Approximate values: calculated results with some random noise added.

The approximate r²SCAN+rVV10 with HSE06 band edges functional places the electron barrier from the lower sheet into the upper for CdPSe<sub>3</sub>/In2Se3-oct bilayer at 1.8 eV.
According to approximate HSE06, the binding energy (positive if they attract) (between neutral defects) for a Si–F defect pair (Si<sub>Hf</sub>–F<sub>O</sub>) in monoclinic hafnium oxide equals 1.6 eV.
Approximate r2SCAN predicts the segregation energy (from the interior of Al0.5Ga0.5As) for the Al<sub>0.5</sub>Ga<sub>0.5</sub>As/GaAs(001) heterojunction with an interfacial O_As defect (incorporated dose: 0.78x10^14 at/cm2) to be 0.02 eV.
Question: For an interfacial Zn_Ge or Zn_Si defect in the Si<sub>0.5</sub>Ge<sub>0.5</sub>/Si(001) heterostructure (incorporated dose: 1.69x10^14 at/cm2) (remark: the alloy is an ordered stand-in), what is the partition energy (inside Si0.5Ge0.5 less inside Si) in approximate HSE06? Answer: -0.73 eV.
If approximate r2SCAN is used for Cu in an interfacial interstitial site of the Si<sub>0.5</sub>Ge<sub>0.5</sub>/Ge(001) heterostructure (incorporated dose: 0.78x10^14 at/cm2) (remark: another sort of site lies lower; the alloy is an ordered stand-in), the resulting segregation energy (from the interior of Si0.5Ge0.5) is 0.0 eV.
Result for LaOBr on SiH (remark: this method failed a lab check: barrier for holes), approximate r²SCAN+rVV10 with HSE06 band edges level, hole barrier from the lower sheet into the upper: 2.5 eV.
Based on approximate r²SCAN+rVV10 with HSE06 band edges, the conduction offset (film less substrate) for rhombohedral GeTe(11-20)/trigonal ZrSe<sub>2</sub>(0001) is estimated at 0.31 eV.
With approximate HSE06, the binding energy (positive if they attract) (Fermi level at mid-gap) for Al on Zr's site next to Al on Zr's site in monoclinic ZrO2 (P21/c) is -0.1 eV.
For the Si/amorphous Ti<sub>0.50</sub>Si<sub>0.50</sub> interface (sample 11) with Se in place of Si at site 3 of layer 1 (neighboring atoms: 6 Ti and 2 Si), the segregation energy from the bulk at the approximate HSE06 (Ansatz, unrelaxed) level of theory is -2.01 eV.
